Learned estimates of DFT results for real and hypothetical materials

Calculations on Se vacancy in Fr2Pd3Se4 (space group Fmmm) (in the growth that favours it most) with ML-r²SCAN+rVV10 with HSE06 band edges (remark: further charges may be stable) yield a formation energy with the Fermi level at midgap of 1.35 eV.
With ML-r²SCAN with HSE06 band edges, we obtain for antisite Se on the S sublattice (Se$_\text{S}$) in monoclinic Zn$_3$Se$_2$S (space group Cc, monoclinic) (in the growth environment that most promotes this defect) (remark: further charges may be stable) a formation energy with the Fermi level at midgap of -0.03 eV.
With ML-r²SCAN with HSE06 band edges, we obtain for Cr at the Ga position (Cr$_\text{Ga}$) in monoclinic Ga$_2$Cu$_2$Se$_3$S (space group C2, monoclinic) (in the growth environment that most promotes this defect) (remark: further charges may be stable) a formation energy with the Fermi level at midgap of 0.99 eV.
With an ML model of the study of a defect (r²SCAN+rVV10, against HSE06's band edges), we obtain for Zn on Al's site in NiAl2O4 (space group Fd-3m) (remark: further charges may be stable) a defect formation energy E$_f$ (E$_F$ at midgap, most favorable chemical potentials) of 0.03 eV.
Calculations on Cr at the Sb position (Cr$_\text{Sb}$) in triclinic SrSb$_2$F$_{12}$ (space group P$\bar{1}$, triclinic) (in the growth environment that most promotes this defect) with ML-r²SCAN+rVV10 with HSE06 band edges (remark: further charges may be stable) yield a formation energy with the Fermi level at midgap of 0.38 eV.
With ML-r²SCAN with HSE06 band edges, we obtain for Zr at the Nd position (Zr$_\text{Nd}$) in matlockite-type neodymium oxide chloride (in the growth environment that most promotes this defect) (remark: further charges may be stable) a formation energy with the Fermi level at midgap of -0.50 eV.
Calculations on La at the Ba position (La$_\text{Ba}$) in trigonal Mg$_2$BaAs$_2$ (space group P$\bar{3}$m1, trigonal) (in the growth environment that most promotes this defect) with ML-r²SCAN+rVV10 with HSE06 band edges (remark: further charges may be stable) yield a formation energy with the Fermi level at midgap of -0.44 eV.
With ML-r²SCAN+rVV10 with HSE06 band edges, we obtain for the Sb vacancy (V$_\text{Sb}$) in monoclinic AlSbTe$_3$ (space group P2/m, monoclinic) (in the growth environment that most promotes this defect) (remark: further charges may be stable) a formation energy with the Fermi level at midgap of -0.08 eV.